Crystal; Space group; Theory; Predicted band gap [eV]
AlCu2ScCa2O7; No. 46; ML-DFT-HSE06; 3.09
NaCaI3; I212121; ML-DFT-HSE06; 4.93
SnPaRbO5; No. 15; ML-DFT-HSE06; 4.90
MnInF3; No. 4; ML-DFT-HSE06; 2.89